Output of a DFT surrogate for materials that may not exist (not calculations)

WZr2N4 in Fd-3m, no. 227
functional: ML-r2SCAN
modulus of rigidity (G): 97 GPa